Machine-learning estimates, not calculations

According to ML-estimated HSE06, the Co_i defect paired with an extra N atom between lattice sites at nearest-neighbour distance in 4H-SiC (remark: shallow levels aren't counted) has a (+2/+1) level measured from the valence band maximum of 0.44 eV.